## amorphous Hf₀.₃₈Al₀.₃₂Ti₀.₃O₁.₈₄
ML-r2SCAN+rVV10 results
remark: a learned potential made the glass
average coordination number of the cations: 5.6

## CaLa2FeO [P4/mmm]
ML-r2SCAN+rVV10 results
reflectance at a wavelength of 550 nm: 51 %

## La₂ScPt₃Al₄ [#115]
ML-r2SCAN meta-GGA results
E_coh per atom: 5.4 eV atom⁻¹

## HfMn₄Ni₂W₂O₁₂ [#64]
ML-HSE06 hybrid DFT results
electronic polarizability: 33 Å³ per formula unit